Machine-learning estimates, not calculations

crystal, method, remark, work of separation W_sep [J/m²]
Pm3̄n Nb₃Ge(111) covered by Pm3̄m LaPb₃(111), estimated r2SCAN+rVV10, -, 2.34
Pnma Sb₂S₃(101) covered by Pm3̄m ZrRh₃(100), estimated r2SCAN+rVV10, this method failed a lab check: work of separation, 3.09
P6₃/mmc Zr(0001) covered by I4/mcm Hf₂Ge(101), estimated r2SCAN+rVV10, -, 3.47
Pm3̄m CoAl(110) covered by Pm3̄m HfRu(111), estimated r2SCAN+rVV10, -, 4.26
I4/mmm Sr₃Ti₂O₇(001) covered by Fm3̄m Ni(100), estimated r2SCAN+rVV10, this method failed a lab check: work of separation, 0.94
Pnma Ni2Si(001) on Fm-3m PaN(100), estimated r2SCAN+rVV10, -, 2.98
P6/mmm TaB₂(0001) covered by P6/mmm CoSn(202̄1), estimated r2SCAN+rVV10, -, 3.94
Pm-3m HoHg(111) on R-3m Bi2GeTe4(0001), estimated r2SCAN+rVV10, this method failed a lab check: work of separation, 2.17
Pm3̄m SmRh(111) covered by P6₃/mmc Ru(0001), estimated r2SCAN+rVV10, -, 3.67
Pnma PdGe(011) covered by Im3̄m Nb(110), estimated r2SCAN+rVV10, -, 3.25
P6/mmm TaB₂(101̄1) covered by Fm3̄m YB₁₂(110), estimated r2SCAN+rVV10, -, 3.02
Pm3̄m YbHg(100) covered by I4/mmm TaNi₂(112), estimated r2SCAN+rVV10, -, 2.91
P42/mnm MgH2(110) on I-42m Cu2CdGeTe4(001), estimated r2SCAN+rVV10, -, 0.64
C222₁ Y₃TaO₇(100) covered by R3̄m SrCeN₂(101̄4), estimated r2SCAN+rVV10, -, 1.44
I4₁/a BaMoO₄(001) covered by Fm3̄m CeO₂(110), estimated r2SCAN+rVV10, -, 0.76
P63/mmc Ti(0001) on Pm-3m YZn(110), estimated r2SCAN+rVV10, -, 3.06
R3̄m B₆O(011̄2) covered by P3̄1m PbSb₂O₆(101̄1), estimated r2SCAN+rVV10, -, 3.03
P4/nmm CuMnAs(100) on P63/mmc PdTe(10-11), estimated r2SCAN+rVV10, -, 1.71
P4₂/nmc HfO₂(001) covered by I4/mmm VNi₃(001), estimated r2SCAN+rVV10, this method failed a lab check: work of separation, 2.91
R3m GeTe(112̄0) covered by P6₃/mmc Sr(0001), estimated r2SCAN+rVV10, this method failed a lab check: work of separation, 1.35
R3̄m RbLuS₂(0001) covered by P3̄m1 Co₂AlSi₂(0001), estimated r2SCAN+rVV10, this method failed a lab check: work of separation, 0.49
I4/mcm Mo5Si3(100) on Pnma NiSi(001), estimated r2SCAN+rVV10, -, 4.19
Ti(0001) on SnO₂(100), estimated r2SCAN+rVV10, this method failed a lab check: a work of adhesion's change between two substrates, 6.44
Fm3̄m BaO(100) covered by Fm3̄m Li₂O(111), estimated r2SCAN+rVV10, -, 0.68
Fm-3m Co2MnSi(110) on Pm-3m NbIr3(100), estimated r2SCAN+rVV10, -, 5.19
F4̄3m BAs(100) covered by Pm3̄m AuZn(100), estimated r2SCAN+rVV10, this method failed a lab check: work of separation, 2.04
Im3̄m V(110) covered by Fm3̄m Co(110), estimated r2SCAN+rVV10, -, 5.6
Pnma NiGe(001) covered by Fm3̄m Fe₃Al(100), estimated r2SCAN+rVV10, -, 3.63
P4₂/mnm ZnF₂(100) covered by P6₃/mmc Zr(101̄1), estimated r2SCAN+rVV10, this method failed a lab check: work of separation, 3.24
Fm3̄m CaS(100) covered by Pm3̄m PbTiO₃(100), estimated r2SCAN+rVV10, -, 1.71
Im3̄m V(100) covered by I4/mcm Fe₂B(211), estimated r2SCAN+rVV10, -, 4.81
Os(0001) on ZrC(110), estimated r2SCAN+rVV10, "this method has passed no lab check, and failed one on pairs that react", 4.8